ML estimates for known or invented materials (not simulated directly):

1. amorphous HfO2 covered by MgTi, with 2 interfacial O atoms per nm²: ML-r²SCAN (remark: a learned potential made the glass; this method failed a lab check) Φm,eff 3.43 eV
2. amorphous HfO2 covered by crystalline Nb3Pd: ML-r²SCAN (remark: a learned potential made the glass; this method failed a lab check) Φm,eff 3.89 eV
3. amorphous ZrO2 covered by VMo: ML-r²SCAN (remark: a learned potential made the glass; this method failed a lab check) Φm,eff 3.96 eV
4. largely disordered PbRu on amorphous Al2O3: ML-r²SCAN (remark: a learned potential made the glass; this method failed a lab check) Φm,eff 4.13 eV
5. amorphous Al2O3 covered by largely disordered Hf3Pb: ML-r²SCAN (remark: a learned potential made the glass; this method failed a lab check) Φm,eff 3.65 eV
6. amorphous Al2O3 covered by crystalline Au3Sr, with 2 interfacial O atoms per nm²: ML-r²SCAN (remark: a learned potential made the glass; this method failed a lab check) Φm,eff 4.50 eV
7. amorphous Al2O3 covered by Ba3Re: ML-r²SCAN (remark: a learned potential made the glass; this method failed a lab check) Φm,eff 3.23 eV
8. amorphous ZrO2 covered by Sr3Sn: ML-r²SCAN (remark: a learned potential made the glass; this method failed a lab check) Φm,eff 3.50 eV
9. amorphous Al2O3 covered by CaTl, with 2 interfacial O atoms per nm²: ML-r²SCAN (remark: a learned potential made the glass; this method failed a lab check) Φm,eff 3.50 eV
10. largely disordered Lu3W on amorphous ZrO2: ML-r²SCAN (remark: a learned potential made the glass; this method failed a lab check) Φm,eff 3.50 eV
11. amorphous ZrO2 covered by CoNb, with 2 interfacial O atoms per nm²: ML-r²SCAN (remark: a learned potential made the glass; this method failed a lab check) Φm,eff 3.98 eV
12. amorphous HfO2 covered by crystalline Si3ZrN4: ML-r²SCAN (remark: a learned potential made the glass; this method failed a lab check) Φm,eff 3.79 eV
13. amorphous HfO2 covered by largely disordered MoY, with 7 interfacial O atoms per nm²: ML-r²SCAN (remark: a learned potential made the glass; this method failed a lab check) Φm,eff 3.35 eV
14. amorphous Al2O3 covered by Sb3Sc: ML-r²SCAN (remark: a learned potential made the glass; this method failed a lab check) Φm,eff 3.98 eV
15. amorphous HfO2 covered by Bi3Fe, with 7 interfacial O atoms per nm²: ML-r²SCAN (remark: a learned potential made the glass; this method failed a lab check) Φm,eff 4.97 eV
16. amorphous SiO2 covered by Ru3Rh: ML-r²SCAN (remark: a learned potential made the glass; this method failed a lab check) Φm,eff 4.45 eV
17. amorphous ZrO2 covered by crystalline Ta3YN4, with 4.5 interfacial O atoms per nm²: ML-r²SCAN (remark: a learned potential made the glass; this method failed a lab check) Φm,eff 3.95 eV
18. amorphous HfO2 covered by crystalline CdLa: ML-r²SCAN (remark: a learned potential made the glass; this method failed a lab check) Φm,eff 3.32 eV
19. amorphous SiO2 covered by Ca3Co: ML-r²SCAN (remark: a learned potential made the glass; this method failed a lab check) Φm,eff 2.96 eV
20. amorphous ZrO2 covered by largely disordered Al3Pt: ML-r²SCAN (remark: a learned potential made the glass; this method failed a lab check) Φm,eff 3.60 eV
21. amorphous HfO2 covered by largely disordered LaW: ML-r²SCAN (remark: a learned potential made the glass; this method failed a lab check) Φm,eff 3.33 eV
22. amorphous SiO2 covered by Co3Hf: ML-r²SCAN (remark: a learned potential made the glass; this method failed a lab check) Φm,eff 3.99 eV
23. amorphous ZrO2 covered by crystalline NbZr: ML-r²SCAN (remark: a learned potential made the glass; this method failed a lab check) Φm,eff 3.65 eV
24. amorphous HfO2 covered by crystalline Zr3MoC4: ML-r²SCAN (remark: a learned potential made the glass; this method failed a lab check) Φm,eff 4.15 eV